At the ML-DFT (r2SCAN) level, Y3IrPt2In2Si [Amm2] shows an imaginary dielectric function ε2 (interband only) at 5 eV of 9.
At the ML-DFT (r2SCAN) level, La2CuAl3 [#194] shows an imaginary dielectric function ε2 (interband only) at 5 eV of 7.9.
At the ML-DFT (r2SCAN) level, VOs7As2 [I4/mmm] shows an imaginary dielectric function ε2 (interband only) at 5 eV of 12.
According to ML-DFT (r2SCAN), La3Rh4Mg [P4/mmm] has an imaginary dielectric function ε2 (interband only) at 5 eV of 9.
At the ML-r2SCAN+U level, MnRhTe4 [#65] shows an imaginary dielectric function ε2 (interband only) at 5 eV of 6.4.
According to ML-DFT (r2SCAN), Sc3Ni8Au [#160] has an imaginary dielectric function ε2 (interband only) at 5 eV of 8.0.
According to ML-DFT (r2SCAN), Sr3AgGa2 [#65] has an imaginary dielectric function ε2 (interband only) at 5 eV of 3.7.
According to ML-DFT (r2SCAN), KMo5SeS9 [#160] has an imaginary dielectric function ε2 (interband only) at 5 eV of 10.
At the ML-DFT (r2SCAN) level, La3Zn4In2 [#12] shows an imaginary dielectric function ε2 (interband only) at 5 eV of 8.3.
According to ML-r2SCAN+rVV10, AgSe2 [#166] has an imaginary dielectric function ε2 (interband only) at 5 eV of 5.3.
At the ML-DFT (r2SCAN) level, Ta6Al9Co2Cu [P63/mmc] shows an imaginary dielectric function ε2 (interband only) at 5 eV of 11.
According to ML-DFT (r2SCAN), SrLaMg2Ir2Ru6 [#1] has an imaginary dielectric function ε2 (interband only) at 5 eV of 7.2.
At the ML-DFT (r2SCAN) level, Rh3AgIn2 [#123] shows an imaginary dielectric function ε2 (interband only) at 5 eV of 6.4.
At the ML-DFT (r2SCAN) level, ZrPtIn5 [#123] shows an imaginary dielectric function ε2 (interband only) at 5 eV of 7.9.
According to ML-DFT (r2SCAN), Sc2AlMoTm4 [#10] has an imaginary dielectric function ε2 (interband only) at 5 eV of 6.0.
According to ML-DFT (r2SCAN), NbTiGeC [#164] has an imaginary dielectric function ε2 (interband only) at 5 eV of 13.
At the ML-DFT (r2SCAN) level, Sc12Mn2Pd3Pt [P4/nmm] shows an imaginary dielectric function ε2 (interband only) at 5 eV of 7.2.
At the ML-DFT (r2SCAN) level, Mn4Fe8Sn3 [#4] shows an imaginary dielectric function ε2 (interband only) at 5 eV of 7.8.
According to ML-DFT (r2SCAN), LaNiCuGe2 [#119] has an imaginary dielectric function ε2 (interband only) at 5 eV of 10.
According to ML-r2SCAN+rVV10, Cr2Te3 [#12] has an imaginary dielectric function ε2 (interband only) at 5 eV of 7.9.
At the ML-DFT (r2SCAN) level, Ta2Ti7Au2C5 [#186] shows an imaginary dielectric function ε2 (interband only) at 5 eV of 11.
According to ML-DFT (r2SCAN), LaAl5Pt [Cmcm] has an imaginary dielectric function ε2 (interband only) at 5 eV of 7.5.
According to ML-DFT (r2SCAN), Sc4HfSn5 [#123] has an imaginary dielectric function ε2 (interband only) at 5 eV of 11.
At the ML-DFT (r2SCAN) level, ScTi4Ni [#123] shows an imaginary dielectric function ε2 (interband only) at 5 eV of 7.5.
According to ML-DFT (r2SCAN), LaPtGe2 [#63] has an imaginary dielectric function ε2 (interband only) at 5 eV of 9.
According to ML-DFT (r2SCAN), Ba4SrSc5 [P4/mmm] has an imaginary dielectric function ε2 (interband only) at 5 eV of 2.6.
At the ML-DFT (r2SCAN) level, AgPd6Ga [#148] shows an imaginary dielectric function ε2 (interband only) at 5 eV of 5.2.
According to ML-DFT (r2SCAN), MgLaPd5Ta2 [#123] has an imaginary dielectric function ε2 (interband only) at 5 eV of 9.
At the ML-DFT (r2SCAN) level, Ti3NbGa3Cu3Rh2 [P-3m1] shows an imaginary dielectric function ε2 (interband only) at 5 eV of 11.
At the ML-DFT (r2SCAN) level, Sc4Co2Ni6P9 [P-4m2] shows an imaginary dielectric function ε2 (interband only) at 5 eV of 9.
At the ML-DFT (r2SCAN) level, La2Au6Ge3 [#189] shows an imaginary dielectric function ε2 (interband only) at 5 eV of 7.4.
At the ML-DFT (r2SCAN) level, Ba12SrLaPd7 [#111] shows an imaginary dielectric function ε2 (interband only) at 5 eV of 2.8.